Surrogate-model predictions

ML-predicted r2SCAN+rVV10 gives Co(0001) on ScB2(10−11) (aluminium diboride structure) (remark: this method has passed no lab check, and failed one on pairs that react) a reversible work per unit area to separate the interface into two free surfaces of 4 J m⁻².